Values estimated by a neural network (not first-principles results).

[ML-r2SCAN+rVV10] zirconium strontium scandium oxynitride glass (Zr0.77Sr0.15Sc0.08O1.316N0.329) (remark: a learned potential made the glass): formation energy E_f = -3.21 eV atom⁻¹
[ML-r2SCAN+rVV10] amorphous Ga19S11Se70 (remark: a learned potential made the glass): formation energy E_f = -0.22 eV atom⁻¹
[ML-r2SCAN+rVV10] Te0.71Ag0.18Sn0.11 glass (remark: a learned potential made the glass): formation energy E_f = 0.03 eV atom⁻¹
[ML-r2SCAN+rVV10] amorphous Sn46Hf29In25 oxide (remark: a learned potential made the glass): formation energy E_f = -2.34 eV atom⁻¹
[ML-r2SCAN+rVV10] W0.34As0.33Se0.17Te0.16 glass (remark: a learned potential made the glass): formation energy E_f = -0.06 eV atom⁻¹
[ML-r2SCAN+rVV10] amorphous Si65Mo35 oxide (remark: a learned potential made the glass): formation energy E_f = -2.69 eV atom⁻¹
[ML-r2SCAN+rVV10] Hf0.81W0.19Ox glass (remark: a learned potential made the glass): formation energy E_f = -3.35 eV atom⁻¹
[ML-r2SCAN+rVV10] amorphous Sb21Ge10S69 (remark: a learned potential made the glass): formation energy E_f = -0.16 eV atom⁻¹